Machine-learning estimates, not calculations

Calculations on a Ti(0001) [P63/mmc]/B6As(0001) [R-3m] junction with estimated r2SCAN+rVV10 (remark: this method failed a lab check: work of separation) yield a work of separation W_sep of 5.2 J m-2.

With estimated r2SCAN+rVV10, we obtain for a Ta6S(001) [C2/c]/MgTi2O5(001) [Cmcm] junction (remark: this method failed a lab check: work of separation) a work of separation W_sep of 3.09 J m-2.

Calculations on a Te2O5(100) [P21]/RuAl2(001) [Fddd] junction with estimated r2SCAN+rVV10 yield a work of separation W_sep of 3.17 J m-2.

Calculations on a FePd(001) [P4/mmm]/Co2FeAl(111) [Fm-3m] junction with estimated r2SCAN+rVV10 yield a work of separation W_sep of 5.37 J m-2.

Calculations on R-3m Sb(0001) on Fm-3m Co2MnSi(111) with estimated r2SCAN+rVV10 yield a work of separation W_sep of 2.25 J m-2.

Calculations on a ZrH2(101) [I4/mmm]/Ba2Nb5O9(001) [P4/mmm] junction with estimated r2SCAN+rVV10 yield a work of separation W_sep of 1.72 J m-2.

Calculations on a C(0001) [P63/mmc]/Ru(0001) [P63/mmc] junction with estimated r2SCAN+rVV10 yield a work of separation W_sep of 0.57 J m-2.

With estimated r2SCAN+rVV10, we obtain for P63/mmc Nb2AlC(0001) on R-3m RbYS2(0001) (remark: this method failed a lab check: work of separation) a work of separation W_sep of 0.37 J m-2.

Calculations on a Cr3Si(111) [Pm-3n]/KCl(100) [Fm-3m] junction with estimated r2SCAN+rVV10 (remark: this method failed a lab check: work of separation) yield a work of separation W_sep of 0.53 J m-2.

With estimated r2SCAN+rVV10, we obtain for P21/m ZrTe3(001) on Fd-3m YRh2(100) a work of separation W_sep of 1.72 J m-2.

With estimated r2SCAN+rVV10, we obtain for a ThSe(100) [Fm-3m]/Ti4O5(001) [I4/m] junction a work of separation W_sep of 1.2 J m-2.

With estimated r2SCAN+rVV10, we obtain for a Pt3Ge(112) [I4/mcm]/RhTe(10-10) [P63/mmc] junction a work of separation W_sep of 2.14 J m-2.

Calculations on a MnPd(110) [P4/mmm]/Ta4AlC3(0001) [P63/mmc] junction with estimated r2SCAN+rVV10 yield a work of separation W_sep of 4.09 J m-2.

With estimated r2SCAN+rVV10, we obtain for Fm-3m ScB12(110) on Pnma GeSe(001) (remark: this method failed a lab check: work of separation) a work of separation W_sep of 1.32 J m-2.

Calculations on a TiAl3(001) [I4/mmm]/Mo2GaC(0001) [P63/mmc] junction with estimated r2SCAN+rVV10 yield a work of separation W_sep of 5.03 J m-2.

With estimated r2SCAN+rVV10, we obtain for a TiTe2(0001) [P-3m1]/TiGe2(010) [Fddd] junction a work of separation W_sep of 0.57 J m-2.

With estimated r2SCAN+rVV10, we obtain for Re(0001) deposited on Pt-terminated delafossite-type PtCoO2(0001) (remark: this method has passed no lab check, and failed one on pairs that react) a work of separation W_sep of 6.42 J m-2.

With estimated r2SCAN+rVV10, we obtain for an YGa2(11-20) [P6/mmm]/Pt3Ge2(001) [Pnma] junction a work of separation W_sep of 2.36 J m-2.

With estimated r2SCAN+rVV10, we obtain for P4/nmm TaMoN(001) on Pmn21 AgCd2GaS4(100) (remark: this method failed a lab check: work of separation) a work of separation W_sep of 1.16 J m-2.

Calculations on an Ag(111) [Fm-3m]/Er2O2Se(01-11) [P-3m1] junction with estimated r2SCAN+rVV10 (remark: this method failed a lab check: work of separation) yield a work of separation W_sep of 0.84 J m-2.

With estimated r2SCAN+rVV10, we obtain for an AgBr(100) [Fm-3m]/Pb2ZrTiO6(110) [I4mm] [perovskite (100)] junction a work of separation W_sep of 0.92 J m-2.

With estimated r2SCAN+rVV10, we obtain for TiN(001) deposited on TiSi2(001) (C54 type) (remark: this method has passed no lab check, and failed one on pairs that react) a work of separation W_sep of 1.94 J m-2.

Calculations on P63/mmc Ru(0001) on Pbam Bi2Al4O9(010) with estimated r2SCAN+rVV10 (remark: this method failed a lab check: work of separation) yield a work of separation W_sep of 0.69 J m-2.

With estimated r2SCAN+rVV10, we obtain for a MgGeN2(100) [Pna21]/HgCdO2(11-1) [C2/m] junction a work of separation W_sep of 1.46 J m-2.

Calculations on RuAl(110) deposited on scheelite-type CaMoO4(112) with estimated r2SCAN+rVV10 (remark: this method failed a lab check: a work of adhesion's change between two substrates) yield a work of separation W_sep of 0.95 J m-2.

Calculations on Pt(111) on Li3PO4(010) (lithiophosphate structure) with estimated r2SCAN+rVV10 (remark: this method failed a lab check: a work of adhesion's change between two substrates) yield a work of separation W_sep of 0.75 J m-2.

Calculations on a Pd3Te2(010) [Cmcm]/WC(10-11) [P-6m2] junction with estimated r2SCAN+rVV10 yield a work of separation W_sep of 3.13 J m-2.

Calculations on P4/mbm Hf3Si2(110) on Pm-3m HfRu(100) with estimated r2SCAN+rVV10 yield a work of separation W_sep of 5.49 J m-2.

Calculations on a MgSb2O6(100) [P42/mnm]/LaOBr(001) [P4/nmm] junction with estimated r2SCAN+rVV10 yield a work of separation W_sep of 0.26 J m-2.

Calculations on C2/m Nb2Se(100) on R-3m HgIn(10-14) with estimated r2SCAN+rVV10 yield a work of separation W_sep of 1.44 J m-2.

Calculations on Cu(111) deposited on B-terminated aluminium diboride-type AlB2(0001) with estimated r2SCAN+rVV10 (remark: this method has passed no lab check, and failed one on pairs that react) yield a work of separation W_sep of 3.16 J m-2.

Calculations on Zr(0001) on Ti5Si3(10−10) (Mn5Si3 structure) with estimated r2SCAN+rVV10 (remark: this method has passed no lab check, and failed one on pairs that react) yield a work of separation W_sep of 3.82 J m-2.